Learned estimates of DFT results

We ran ML-r2SCAN+rVV10 on a neutral Hg vacancy in HgGe2Bi2 (C2/m) (Hg-rich) and found that its formation energy is 0.63 eV.